# Approximate values from a learned model for known or invented materials

We ran ML-r2SCAN+rVV10 on Bi2SnGa (P4/mmm) and found that its formation energy from the elements is 0.18 eV/atom.